# Predictions of a model fitted to DFT for known or invented materials

When Ti2Nb5Co6 (R-3m) is calculated with ML-DFT (r2SCAN), the maximum spin moment within an atomic sphere is 1.22 μ_B.
When Ca5Mg6Sc3Zn9In (Cmc21) is calculated with ML-DFT (r2SCAN), the smallest eigenvalue of the unscreened plasma frequency tensor is 2.03 eV.